Estimated by a model fitted to DFT

Ti6Ge5(110) [Ibam] on Pd5B2(201) [C2/c] was studied in ML-estimated r2SCAN+rVV10, where its work of separation equals 3.3 J/m².
LaS(100) [Fm-3m] on TlInTe2(110) [I4/mcm] was studied in ML-estimated r2SCAN+rVV10 (remark: this method failed a lab check: work of separation), where its work of separation equals 1.2 J/m².